Estimates for ideal, clean interfaces

Formula  Theory  Remark  Work of separation [J m⁻²]
Na(110) bonded to ZrC(001)  estimated r2SCAN+rVV10  this method has passed no lab check, and failed one on pairs that react  0.9
Fddd RuAl2(101) on R-3 ZnPtF6(01-12)  estimated r2SCAN+rVV10  -  1.86
Pt3Sn(111) bonded to Ta2C(0001)  estimated r2SCAN+rVV10  this method has passed no lab check, and failed one on pairs that react  4.91
P63/mmc Zr(10-10) on P42/mnm TiO2(101)  estimated r2SCAN+rVV10  this method failed a lab check: work of separation  3.33
film of olivine-type BeAl2O4(101) on orthorhombic Ge2ON2(110)  estimated r2SCAN+rVV10  -  2.39
film of hexagonal Ta2AlC(0001) on orthorhombic BiVO4(010)  estimated r2SCAN+rVV10  this method failed a lab check: work of separation  3.04
film of C15 YPt2(111) on rhombohedral Cs2O(0001)  estimated r2SCAN+rVV10  this method failed a lab check: work of separation  0.71
film of cubic NiAl(111) on rhombohedral NaHoS2(0001)  estimated r2SCAN+rVV10  this method failed a lab check: work of separation  1.14
film of cubic LuMg(100) on rhombohedral NaInSe2(11-20)  estimated r2SCAN+rVV10  this method failed a lab check: work of separation  2.58
film of rhombohedral Ba2NF(01-12) on tetragonal Rb2HgO2(001)  estimated r2SCAN+rVV10  -  0.62
film of bcc W(100) on cubic HoTl(110)  estimated r2SCAN+rVV10  -  3.69
film of marcasite-type OsSb2(010) on cubic KCl(100)  estimated r2SCAN+rVV10  -  0.24
film of trigonal Ni2In3(01-11) on hexagonal CrSi2(10-10)  estimated r2SCAN+rVV10  this method failed a lab check: work of separation  2.61
film of fcc Pb(111) on monoclinic CuAl(001)  estimated r2SCAN+rVV10  -  1.82
film of hexagonal AlB2(0001) on cubic Ir(110)  estimated r2SCAN+rVV10  -  5.85
Pb(111) on Pd-ended PdCoO2(0001) (delafossite structure)  estimated r2SCAN+rVV10  this method has passed no lab check, and failed one on pairs that react  3.32
film of cubic Yb(100) on orthorhombic MgGeN2(010)  estimated r2SCAN+rVV10  this method failed a lab check: work of separation  2.18
film of cubic BaNbO3(111) on monoclinic ScAl3N4(010) [wurtzite (11-20)]  estimated r2SCAN+rVV10  this method failed a lab check: work of separation  2.34
film of tetragonal CoPt(001) on antifluorite Rh2P(111)  estimated r2SCAN+rVV10  -  3.01
Al(001) bonded to Ni2Si(101)  estimated r2SCAN+rVV10  this method has passed no lab check, and failed one on pairs that react  3.19
P4/mmm MnPt(001) on P63/mmc Ru(10-10)  estimated r2SCAN+rVV10  -  4.84
Fm-3m Ni(111) on P42/mnm MoO2(001)  estimated r2SCAN+rVV10  -  1.94
film of B27-TiB(001) on tetragonal PtS(101)  estimated r2SCAN+rVV10  this method failed a lab check: work of separation  3.26
film of trigonal HfSe2(0001) on hexagonal SrCuAs(0001)  estimated r2SCAN+rVV10  -  0.85